Estimates, from a fitted model

# ML-estimated modulus of compression [gigapascals]; ML-estimated formation enthalpy [eV/atom]; ML-estimated Young's modulus [GPa]
gallium metaphosphate (GaP3O9): 35 -2.41 68
SnIn2Se4: 40 -0.55 47.3
BaBi: 30 -1.05 41.1
CaMg1.5Cd0.5: 34 -0.19 51
CuLuO2: 140 -2.62 115
Ba11GeP8: 37 -1.14 48.3
BaRhP: 90 -1.07 86
Na0.78Mn0.6Cr0.4O2: 110 -2.14 158
K2BaV2CuO8: 53 -2.40 64
Al2Co3Ge3O12: 180 -2.18 228
B50N1.98Te0.02: 180 -0.14 385
KHgP: 33 -0.40 49.0
GaAuSe3: 28 -0.37 37.9
CrGe2: 120 -0.04 206
Ag0.95K0.05Br: 36 -0.57 22.9
VSi2HgO6: 120 -2.56 143
GeOs2: 290 0.11 262
Al0.023Li1.884Ni0.0154O: 76 -2.05 147
GdN4: 77 -0.29 86
CsSiBO4: 65 -2.87 101
Mo2Al2C: 170 -0.29 251
Ga3Bi3Sb4S15: 34 -0.47 45.0
Ce3S: 46 -1.12 73
LiMnAlGa2F12: 67 -3.20 88
CCu2Mo3: 250 0.02 274
Zn0.99Fe0.01CO3: 130 -1.69 140
LaRu4In12 (space group Im-3): 90 -0.26 123
CaCdCoN2: 90 -0.43 119
Al6As: 75 -0.10 95
Ba0.42Sn5.86Sb6.14Ni4: 90 -0.27 116
KNi2W3 (space group P4_132): 130 0.09 142
SrReH9: 26 -0.22 44.5